Rough figures, taken from calculations and perturbed at random

zincblende BN, interstitial Hf (Hf_i) diffusion, q=+2 / approximate HSE06 hybrid DFT / 3D migration barrier: 4.02 eV
rutile GeO2, interstitial Ru (Ru_i) diffusion, q=+2 / approximate r2SCAN meta-GGA / migration barrier along [1 0 0]: 2.38 eV
α-quartz SiO2, interstitial Ge (Ge_i) diffusion, q=0 / approximate r2SCAN meta-GGA (remark: r2SCAN's barrier changed by +0.38 eV from the smaller supercell to the larger, so it may not be converged in the cell's size; The lowest form's or the saddle's largest moves, in the smaller cell and then in HSE06, add up to over 0.8 Å, so HSE06's value is less sure) / migration barrier along [0 0 1]: 0.91 eV
zincblende ZnS, Al–vacancy pair moving on the Zn sublattice, q=-1 / approximate r2SCAN meta-GGA / 3D migration barrier: 1.32 eV
wurtzite GaN, interstitial Ru (Ru_i) diffusion, q=+2 / approximate HSE06 hybrid DFT (remark: At the highest saddle the closed shell isn't the lowest electronic state; If the spin changes on the way, to 2 unpaired electrons, the barrier in r2SCAN could be as low as 2.25 eV; If the spin changes on the way, to 2 unpaired electrons, the barrier in HSE06 could be as low as 2.46 eV) / migration energy for two-dimensional diffusion in the (0 0 1) plane: 2.82 eV
fluorite-type CaF2, interstitial Zr (Zr_i) diffusion, q=+4 / approximate r2SCAN meta-GGA (remark: 2 of the search's elastic bands or relaxations gave no result, which could hide a lower path; In r2SCAN a form with the displaced host atom further from the guest, or the host further rearranged, lies up to 0.8 eV below the lowest compact form; The r2SCAN search in 324 sites also met a path whose top is at only about 2.4 eV; The lowest form's or the saddle's largest moves, in the smaller cell and then in HSE06, add up to over 0.8 Å, so HSE06's value is less sure) / 3D migration barrier: 2.51 eV
WSe2 (space group P63/mmc), As migration by the interstitial mechanism, bulk 2H, charge 0, unpaired electrons: 1 / approximate r2SCAN meta-GGA / migration energy for two-dimensional diffusion in the (0 0 1) plane: 0.73 eV
garnet Al5Y3O12, interstitial Ru (Ru_i) diffusion, q=+1, unpaired electrons: 1 / approximate r2SCAN meta-GGA / migration barrier along [1 1 1]: 0.94 eV
β-Ga2O3, interstitial Mo (Mo_i) diffusion, q=+2, unpaired electrons: 2 / approximate r2SCAN meta-GGA (remark: In r2SCAN a form with the displaced host atom further from the guest, or the host further rearranged, lies up to 0.3 eV below the lowest compact form) / migration barrier along [0 1 0]: 1.1 eV
corundum Al2O3, Hf–vacancy pair moving on the Al sublattice, q=-2 / approximate r2SCAN meta-GGA / migration energy for two-dimensional diffusion in the (0 0 1) plane: 2.21 eV
bixbyite In2O3, interstitial P (P_i) diffusion, q=+5 / approximate HSE06 hybrid DFT (remark: r2SCAN's barrier changed by -0.57 eV from the smaller supercell to the larger, so it may not be converged in the cell's size) / 3D migration barrier: 1.76 eV
β-Si3N4, interstitial Zn (Zn_i) diffusion, q=0 / approximate r2SCAN meta-GGA / migration barrier along [0 0 1]: 0.11 eV
tetragonal SnO, interstitial W (W_i) diffusion, q=+3, unpaired electrons: 1 / approximate HSE06 hybrid DFT (remark: r2SCAN's barrier changed by +0.41 eV from the smaller supercell to the larger, so it may not be converged in the cell's size) / migration energy for two-dimensional diffusion in the (0 0 1) plane: 2.03 eV